Within ML-r2SCAN, against HSE06's band edges, the Cl interstitial in SrTiO3 (Pm-3m, no. 221) is found to have a distance of the deepest charge transition level from the closer band edge of 1.6 eV.
Within ML-r2SCAN+rVV10, against HSE06's band edges, Al-site Ni in ordered AlSb0.5As0.5 (I-42d, no. 122) is found to have a distance of the deepest charge transition level from the closer band edge of 0.6 eV.
The H interstitial in ordered Cd0.75Zn0.25Te (I-42m, no. 121) was studied in ML-r2SCAN, against HSE06's band edges, where its distance of the deepest charge transition level from the closer band edge equals 0.6 eV.
In-site Co in In2O3 (Ia-3, no. 206) was studied in ML-r2SCAN, against HSE06's band edges, where its distance of the deepest charge transition level from the closer band edge equals 1.1 eV.
The B interstitial in Si4PbS4 (Pa-3, no. 205) was studied in ML-r2SCAN, against HSE06's band edges, where its distance of the deepest charge transition level from the closer band edge equals 1.0 eV.
Within ML-r2SCAN+rVV10, against HSE06's band edges, Te-site Sb in NaGaTe2 (Cmc21, no. 36) is found to have a distance of the deepest charge transition level from the closer band edge of 0.6 eV.
Within ML-r2SCAN, against HSE06's band edges, O-site N in KNa2VO4 (I-42m, no. 121) is found to have a distance of the deepest charge transition level from the closer band edge of 2.4 eV.
Interstitial Cl in GaAl3O6 (Pna21) was studied in ML-r2SCAN, against HSE06's band edges, where its distance of the deepest charge transition level from the closer band edge equals 2.7 eV.
Within ML-r2SCAN+rVV10, against HSE06's band edges, the K interstitial in AgMg2GaTe4 (I-42m, no. 121) is found to have a distance of the deepest charge transition level from the closer band edge of 0.41 eV.
Within ML-r2SCAN, against HSE06's band edges, the Br interstitial in Cs2SnGe3O9 (P63/m, no. 176) is found to have a distance of the deepest charge transition level from the closer band edge of 1.8 eV.
Within ML-r2SCAN, against HSE06's band edges, Ga-site Ni in Mg2GaSbN4 (Pmn21, no. 31) is found to have a distance of the deepest charge transition level from the closer band edge of 0.8 eV.
The Fe interstitial in Na3PS4 (Pmn21, no. 31) was studied in ML-r2SCAN, against HSE06's band edges, where its distance of the deepest charge transition level from the closer band edge equals 1.5 eV.
Sn on Se's site in Zn4Se3S (Pmn21) was studied in ML-r2SCAN+rVV10, against HSE06's band edges, where its distance of the deepest charge transition level from the closer band edge equals 1.3 eV.
Within ML-r2SCAN, against HSE06's band edges, N on O's site in HfOSe (P213) is found to have a distance of the deepest charge transition level from the closer band edge of 0.5 eV.
Within ML-r2SCAN+rVV10, against HSE06's band edges, Ga on Mg's site in MgSe (F-43m) is found to have a distance of the deepest charge transition level from the closer band edge of 0.8 eV.
Within ML-r2SCAN, against HSE06's band edges, the H interstitial in DyNO4 (I41/a, no. 88) (remark: 4f levels left out) is found to have a distance of the deepest charge transition level from the closer band edge of 2.5 eV.
Hf-site Ir in Mg2HfO4 (C2/m, no. 12) was studied in ML-r2SCAN, against HSE06's band edges, where its distance of the deepest charge transition level from the closer band edge equals 2.3 eV.
Within ML-r2SCAN, against HSE06's band edges, a missing N atom in In2AlN3 (Cmc21, no. 36) is found to have a distance of the deepest charge transition level from the closer band edge of 0.35 eV.
The Ca interstitial in Zr2TiSnO8 (Amm2, no. 38) was studied in ML-r2SCAN, against HSE06's band edges, where its distance of the deepest charge transition level from the closer band edge equals 0.8 eV.
Ti-site Al in DyTiSbO6 (P312, no. 149) was studied in ML-r2SCAN, against HSE06's band edges (remark: 4f levels left out), where its distance of the deepest charge transition level from the closer band edge equals 1.1 eV.
Within ML-r2SCAN, against HSE06's band edges, W-site Ta in DyCuW2O8 (P-1, no. 2) (remark: 4f levels left out) is found to have a distance of the deepest charge transition level from the closer band edge of 0.5 eV.
Ga-site Zn in ordered AgIn0.5Ga0.5Se2 (I-4, no. 82) was studied in ML-r2SCAN+rVV10, against HSE06's band edges, where its distance of the deepest charge transition level from the closer band edge equals 0.15 eV.
Interstitial Fe in I12SnO20 (I23) was studied in ML-r2SCAN, against HSE06's band edges, where its distance of the deepest charge transition level from the closer band edge equals 1.2 eV.
Within ML-r2SCAN, against HSE06's band edges, O-site N in Be4S3O (P-4m2, no. 115) is found to have a distance of the deepest charge transition level from the closer band edge of 0.9 eV.